This document contains no calculations or measurements, only machine-learned estimates of what each named method would give. Some random noise has been added.

Question: For a pair of adjacent defects in SiGe (F-43m) comprising a single Au atom replacing Ge and one Fe atom in place of a host Ge atom, what is the pair stabilization energy (energy saved by combining two neutral defects into a neutral complex) in ML-HSE06? Answer: 0.5 eV.
In the case of a substitutional vanadium atom and an interstitial Hf atom in adjacent positions in the Ge lattice (remark: all defects neutral), the pair binding energy from ML-HSE06 is 1.57 eV.
Evaluating the incremental binding energy (separate cluster and interstitial minus the combined complex, all neutral) for a complex of one vacancy and four Te on adjoining lattice sites in Ge after capturing Cr at an interstitial site with ML-HSE06 gives 0.68 eV.
Within ML-HSE06, the binding energy (neutral pair relative to its separate neutral parts, positive if bound) for Mn at a site normally held by Ge and substitutional Cd on the Ge site on neighbouring sites in SiGe, ordered as zinc blende (the real alloy is random) comes to 0.5 eV.
Evaluating the neutral-state binding energy for the nearest-neighbour configuration of Na substituting for Ge and substitutional Na in germanium with ML-HSE06 gives 2.75 eV.
For a single Mo interstitial as a nearest neighbour of the Pd_Ge substitutional defect in Ge (Fd-3m), the binding energy (cost of moving the two defects far apart, all species neutral) expected from ML-HSE06 is about 1.82 eV.
Based on ML-HSE06, the binding energy (separated minus paired, all defects neutral) for the first-neighbour pair formed by substitutional Ti on the Si site and F at an interstitial site in Si is estimated at 1.5 eV.
With the ML-HSE06 functional, the pair dissociation energy (energy needed to split the neutral pair into isolated neutral defects) for Ta occupying one Si site directly beside the Ga-on-Si substitution in Si works out to 1.34 eV.
For the complex binding energy (sum of the two neutral formation energies minus that of the neutral pair) of the nearest-neighbour configuration of one Ca atom in place of a host Ge atom and an extra Nb atom between lattice sites in SiGe, ordered as zinc blende (the real alloy is random), ML-HSE06 yields 2.33 eV.
[ML-HSE06] The incremental binding energy (separate cluster and interstitial minus the combined complex, all neutral) for the complex formed when a single F interstitial joins the BeV cluster in germanium is about 2.5 eV.
Density functional theory with ML-HSE06 puts the stepwise interstitial binding energy for the complex formed when the Hf interstitial joins a vacancy decorated with one P on adjacent substitutional sites in germanium (remark: all defects neutral) at about 3.3 eV.
Q: What is the ML-HSE06 pair dissociation energy (energy needed to split the neutral pair into isolated neutral defects) for Nb at a site normally held by Si adjacent to the Li interstitial in silicon? A: 1.1 eV.
Property: total binding energy (fully separated minus clustered, neutral charge states throughout); system: a dopant-vacancy complex of composition Te3NV in Si; ML-HSE06 value: 11.3 eV.
